About these data: all values are estimated by a machine-learned model of the named method and are neither calculated nor measured. Some random noise has been added.

Going by estimated r2SCAN, the interfacial work of separation for Cu(111) deposited over 4.5 atoms of C per square nanometre on monoclinic tungsten trioxide-type WO3(010) (remark: not checked against measurements) should be 0.4 J/m2.
System: Bi at a site normally held by Si at the interface that Si(001) forms with V2C (remark: an idealized interface); functional: estimated r2SCAN; segregation energy per atom (most stable interface position minus a position inside the semiconductor): -1.7 eV.
With estimated r2SCAN, the segregation energy (best interface site versus semiconductor bulk, negative values favour pile-up) for the Lu/Si(111) interface with Na at an interstitial site (remark: an idealized interface) is about -0.6 eV.
Based on estimated r2SCAN+rVV10, the interfacial work of separation (both surfaces relaxed, impurity retained by the one that binds it more strongly) for In(101) bonded to Mo2C(111) (ζ-Fe2N structure) with an amount of Al equivalent to 1.10 ML in between (remark: this method has passed no lab check, and failed one on pairs that react) is estimated at 1.7 J/m².
